Estimates for ideal, clean interfaces

At the ML-r2SCAN+rVV10 level, cubic LuMg(111) deposited on C15 NdPt2(111) shows a work of separation W_sep of 3.8 J m-2.
According to ML-r2SCAN+rVV10, the CaZrO3(001) (orthorhombic perovskite type)/Zn(0001) interface (remark: this method failed a lab check: a work of adhesion's change between two substrates) has a work of separation W_sep of 0.8 J m-2.
According to ML-r2SCAN+rVV10, the Si-terminated V3Si(111) (A15 type)/Be(0001) interface (remark: this method has passed no lab check, and failed one on pairs that react) has a work of separation W_sep of 3.3 J m-2.
According to ML-r2SCAN+rVV10, Fm-3m Cs2PbCl6(100) on R-3m KLaO2(10-14) has a work of separation W_sep of 0.4 J m-2.
At the ML-r2SCAN+rVV10 level, orthorhombic V3B4(110) deposited on orthorhombic Ag2GeS3(110) (remark: this method failed a lab check: work of separation) shows a work of separation W_sep of 2.1 J m-2.
According to ML-r2SCAN+rVV10, orthorhombic Ag3Sn(100) deposited on trigonal PtS2(0001) (remark: this method failed a lab check: work of separation) has a work of separation W_sep of 0.8 J m-2.
According to ML-r2SCAN+rVV10, tetragonal TiAl3(001) deposited on monoclinic ZrSe3(001) (remark: this method failed a lab check: work of separation) has a work of separation W_sep of 1.7 J m-2.
At the ML-r2SCAN+rVV10 level, cuprite Cu2O(110) deposited on tetragonal CdSnAs2(110) shows a work of separation W_sep of 1.2 J m-2.
According to ML-r2SCAN+rVV10, P63/mmc Ta2GaC(0001) on P63mc CdS(10-10) (remark: this method failed a lab check: work of separation) has a work of separation W_sep of 2.3 J m-2.
According to ML-r2SCAN+rVV10, Pm-3m ScRh3(110) on Pn-3m Ag2O(110) (remark: this method failed a lab check: work of separation) has a work of separation W_sep of 4 J m-2.
At the ML-r2SCAN+rVV10 level, B27-TiB(210) deposited on cubic SnTe(100) (remark: this method failed a lab check: work of separation) shows a work of separation W_sep of 2 J m-2.
According to ML-r2SCAN+rVV10, hexagonal NbN(10-10) deposited on tetragonal Ag2BaGeS4(110) (remark: this method failed a lab check: work of separation) has a work of separation W_sep of 0.7 J m-2.
According to ML-r2SCAN+rVV10, Pm-3m VTc(100) on C2/m Ga4GeO8(20-1) (remark: this method failed a lab check: work of separation) has a work of separation W_sep of 1.5 J m-2.
At the ML-r2SCAN+rVV10 level, P-421m BaS3(100) on Fm-3m Rb2SnCl6(110) shows a work of separation W_sep of 0.2 J m-2.
At the ML-r2SCAN+rVV10 level, fcc Pd(100) deposited on rhombohedral Pt2Te3(0001) shows a work of separation W_sep of 2.1 J m-2.
According to ML-r2SCAN+rVV10, rhombohedral Th3N4(0001) deposited on orthorhombic BaAu2P4(011) has a work of separation W_sep of 1.3 J m-2.
At the ML-r2SCAN+rVV10 level, cubic TaC(100) deposited on Chevrel-phase Mo3Te4(10-11) shows a work of separation W_sep of 1.1 J m-2.
According to ML-r2SCAN+rVV10, orthorhombic P2O5(100) deposited on cubic CdS(110) has a work of separation W_sep of 0.2 J m-2.
According to ML-r2SCAN+rVV10, trigonal BaMg2Bi2(10-11) deposited on hexagonal InN(10-10) has a work of separation W_sep of 1.2 J m-2.
According to ML-r2SCAN+rVV10, Pm-3m YPd3(110) on P42/mnm SnO2(110) (remark: this method failed a lab check: work of separation) has a work of separation W_sep of 2.3 J m-2.
According to ML-r2SCAN+rVV10, tetragonal AgLaOS(102) deposited on tetragonal BaMoO4(001) has a work of separation W_sep of 0.7 J m-2.
At the ML-r2SCAN+rVV10 level, cubic Cu3Au(111) deposited on trigonal SrGeTeO6(11-20) (remark: this method failed a lab check: work of separation) shows a work of separation W_sep of 1.7 J m-2.
According to ML-r2SCAN+rVV10, P4/nmm AgLaOS(001) on F-43m CuI(100) has a work of separation W_sep of 1.2 J m-2.
According to ML-r2SCAN+rVV10, monoclinic Ni3Sn4(20-1) deposited on fcc Pb(100) has a work of separation W_sep of 1.6 J m-2.
According to ML-r2SCAN+rVV10, WC-type MoP(10-10) deposited on trigonal MgO2H2(0001) (remark: this method failed a lab check: work of separation) has a work of separation W_sep of 0.4 J m-2.
At the ML-r2SCAN+rVV10 level, the ZnWO4(010) (wolframite type)/K(110) interface (remark: this method failed a lab check: a work of adhesion's change between two substrates) shows a work of separation W_sep of 0.8 J m-2.
At the ML-r2SCAN+rVV10 level, orthorhombic InPO4(011) deposited on cubic ZnS(100) shows a work of separation W_sep of 1.4 J m-2.
According to ML-r2SCAN+rVV10, P4/mbm Mo3B2(201) on Pm-3m LuPd(110) has a work of separation W_sep of 3.4 J m-2.
According to ML-r2SCAN+rVV10, P-6m2 TaN(10-11) on P-6m2 MoC(10-10) has a work of separation W_sep of 5.2 J m-2.
According to ML-r2SCAN+rVV10, trigonal Sc2C(0001) deposited on cubic ZnAl2O4(111) (remark: this method failed a lab check: work of separation) has a work of separation W_sep of 2.9 J m-2.
At the ML-r2SCAN+rVV10 level, hexagonal AlN(10-10) deposited on trigonal Nd2O2Se(01-11) shows a work of separation W_sep of 1.4 J m-2.
According to ML-r2SCAN+rVV10, trigonal TiTe2(0001) deposited on hexagonal YCu5(0001) has a work of separation W_sep of 1.5 J m-2.